Estimated by a model fitted to DFT

Task: estimate the ML-estimated HSE06 result for a defect pair of a substitutional P impurity at the Hf site and a Mn interstitial defect (P_Hf–Mn_i) in monoclinic HfO2 (P21/c).
Answer: E_b for P_Hf• + Mn_i•••• → (P_Hf-Mn_i)••••• (positive if bound) 0.41 eV

Q: What does surrogate HSE06 give for a defect pair of Ga on the As site and a substitutional Zr impurity at the Ga site (Ga_As–Zr_Ga) in gallium arsenide GaAs?
A: The E_b for Ga_As′ + Zr_Ga• → (Ga_As-Zr_Ga)× (positive if bound) is 0.63 eV.

Q: What does estimated HSE06 give for a defect pair of a substitutional Si impurity at the W site and a substitutional Zr impurity at the W site (Si_W–Zr_W) in 2H-WSe2?
A: The E_b for Si_W× + Zr_W′ → (Si_W-Zr_W)′ (positive if bound) is 0.34 eV.

Task: estimate the ML-HSE06 result for a defect pair of a substitutional Ga impurity at the Si site and a vanadium interstitial defect in 4H-SiC.
Answer: E_b for p-type limit, E_F = E_v (positive if bound) 1.62 eV

Task: estimate the estimated r²SCAN result for V_Ga-mediated Zr_Ga diffusion in gallium phosphide GaP (2- charge state).
Answer: migration barrier 2.11 eV

Task: estimate the ML-HSE06 result for a defect pair of a substitutional Si impurity at the B site and a C interstitial defect (Si_B–C_i) in c-BN (remark: shallow levels aren't counted).
Answer: (2+/3+) CTL below the CBM 5.63 eV

Task: estimate the estimated HSE06 result for Be on Ge's site next to O on Si's site in zinc-blende SiGe (F-43m) (an ordered alloy).
Answer: E_b for p-type limit, E_F = E_v (positive if bound) 1.97 eV

Q: What does estimated HSE06 give for a defect pair of a substitutional C impurity at the O site and a substitutional Sc impurity at the Al site (C_O–Sc_Al) in α-Al2O3 (R-3c)?
A: The E_b for C_O′′ + Sc_Al× → (C_O-Sc_Al)′′ (positive if bound) is 0.58 eV.

Q: What does ML-HSE06 give for a defect pair of a substitutional Al impurity at the Si site and a substitutional Y impurity at the Si site (Al_Si–Y_Si) in alpha-quartz SiO2 (remark: shallow levels aren't counted)?
A: The (0/+) CTL above the VBM is 1.07 eV.

Q: What does estimated r²SCAN give for migration of the Bi interstitial in tin oxide SnO2 (P42/mnm) (rutile, 5+ charge state)?
A: The migration barrier is 1.72 eV.

Task: estimate the ML-predicted HSE06 result for a defect pair of a substitutional C impurity at the Hf site and a substitutional Sr impurity at the Hf site (C_Hf–Sr_Hf) in ordered Hf0.5Zr0.5O2 (Pc) (long-range-ordered alloy).
Answer: E_b for neutral defects (positive if bound) 1.98 eV

Task: estimate the ML-predicted HSE06 result for a defect pair of a substitutional Mn impurity at the Si site and a substitutional Sn impurity at the Si site (Mn_Si–Sn_Si) in β-Si3N4 (remark: shallow levels aren't counted).
Answer: (-/0) CTL above the VBM 2.09 eV